Estimates for ideal, clean interfaces

Crystal & Method & Remark & Ideal work of separation (W$_{sep}$) [J/m²] \\
\hline
V$_3$Sn(110)/MgTe$_2$(100) interface & ML-r²SCAN+rVV10 & this method failed a lab check: work of separation & 3.12 \\
Fm-3m TiN(100) on R-3m GaGeTe(0001) & ML-r²SCAN+rVV10 & this method failed a lab check: work of separation & 0.51 \\